Estimates from a network trained on simulations for known or invented materials (not simulated directly):

ML-r2SCAN+rVV10 run on 6H SiC(0001)B on top of Imma Ca3GeO(110) (remark: this method failed a lab check) finished: work of separation = 2.54 J/m²
ML-r2SCAN+rVV10 run on Fm-3m SrF2(111) on top of P6/mmm FeSn(0001) (remark: this method failed a lab check) finished: work of separation = 0.55 J/m²
ML-r2SCAN+rVV10 run on R-3m KPrO2(10-14) on top of Pnma GeSe(001) (remark: this method failed a lab check) finished: work of separation = 0.68 J/m²
ML-r2SCAN+rVV10 run on I4/mmm Ba2ZrO4(001) on top of R-3m TlBiS2(0001) (remark: this method failed a lab check) finished: work of separation = 0.40 J/m²
ML-r2SCAN+rVV10 run on Pbca ZnAs(010) on top of Fd-3m LaPt2(110) (remark: this method failed a lab check) finished: work of separation = 2.14 J/m²
ML-r2SCAN+rVV10 run on Fm-3m Au(100) on top of Fm-3m Cu(111), coincidence cell 2 (remark: this method failed a lab check) finished: work of separation = 2.95 J/m²
ML-r2SCAN+rVV10 run on P4_2/nmc HfO2(101) on top of P6_3mc CdSe(11-20) (remark: this method failed a lab check) finished: work of separation = 0.56 J/m²
ML-r2SCAN+rVV10 run on Cmcm TiSi2(001) on top of P4_2/mnm TiO2(110) (remark: this method failed a lab check) finished: work of separation = 1.26 J/m²